At the ML-r²SCAN+rVV10 level, Rb2PtS2(011) (Immm) with a GaAs(100) (F-43m) overlayer, lattice match 2 (remark: this method failed a lab check) shows a work of interfacial separation of 0.52 J/m².
At the ML-r²SCAN+rVV10 level, P6/mmm VB2(10-12) on Cmcm La3TaO7(001), fit 2 (remark: this method failed a lab check) shows a work of interfacial separation of 2.20 J/m².
According to ML-r²SCAN+rVV10, Si3N4(10-10) (P6_3/m) with a SrSn2As2(0001) (R-3m) overlayer, lattice match 2 (remark: this method failed a lab check) has a work of interfacial separation of 1.27 J/m².
At the ML-r²SCAN+rVV10 level, SnO2(111) (Fm-3m) with a WSe2(0001) (P6_3/mmc) overlayer (remark: this method failed a lab check) shows a work of interfacial separation of 0.39 J/m².
At the ML-r²SCAN+rVV10 level, Li2Se(111) (Fm-3m) with a TiN(100) (Fm-3m) overlayer (remark: this method failed a lab check) shows a work of interfacial separation of 0.56 J/m².
According to ML-r²SCAN+rVV10, ThN(110) (Fm-3m) with an In(101) (I4/mmm) overlayer (remark: this method failed a lab check) has a work of interfacial separation of 1.90 J/m².
At the ML-r²SCAN+rVV10 level, Pnnm Pd2B(101) on P63/mmc Ru2B3(10-11), fit 2 (remark: this method failed a lab check) shows a work of interfacial separation of 3.63 J/m².
At the ML-r²SCAN+rVV10 level, SiC2N4(100) (Pn-3m) with an IrO2(100) (P4_2/mnm) overlayer (remark: this method failed a lab check) shows a work of interfacial separation of 1.76 J/m².
At the ML-r²SCAN+rVV10 level, Mo3Ge(111) (Pm-3n) with a V5Si3(110) (I4/mcm) overlayer (remark: this method failed a lab check) shows a work of interfacial separation of 5.31 J/m².
At the ML-r²SCAN+rVV10 level, PbSe(100) (Fm-3m) with a NiSi(001) (Pnma) overlayer (remark: this method failed a lab check) shows a work of interfacial separation of 1.09 J/m².
At the ML-r²SCAN+rVV10 level, Zr5Si3(10-10) (P6_3/mcm) with a GeTe(111) (Fm-3m) overlayer (remark: this method failed a lab check) shows a work of interfacial separation of 2.80 J/m².
At the ML-r²SCAN+rVV10 level, Ni3Se2(11-20) (R32) with a PtSi(100) (Pnma) overlayer (remark: this method failed a lab check) shows a work of interfacial separation of 2.31 J/m².
According to ML-r²SCAN+rVV10, PbS(100) (Fm-3m) with a Ca(111) (Fm-3m) overlayer (remark: this method failed a lab check) has a work of interfacial separation of 1.72 J/m².
According to ML-r²SCAN+rVV10, Ge(100) (Fd-3m) with a TiSe2(0001) (P-3m1) overlayer (remark: this method failed a lab check) has a work of interfacial separation of 0.70 J/m².
According to ML-r²SCAN+rVV10, Sb(0001) (R-3m) with an YB6(111) (Pm-3m) overlayer (remark: this method failed a lab check) has a work of interfacial separation of 0.52 J/m².
At the ML-r²SCAN+rVV10 level, Im-3m W(110) on Fm-3m Li2O(111) (remark: this method failed a lab check) shows a work of interfacial separation of 0.59 J/m².